Estimated by a model fitted to DFT

Compound & Space group & Case & Functional & Remark & (+2/+1) level measured from the valence band maximum [eV] \\
\hline
4H-SiC & P63mc & Zn_C-C_i pair & ML-HSE06 & shallow levels aren't counted & 1.04 \\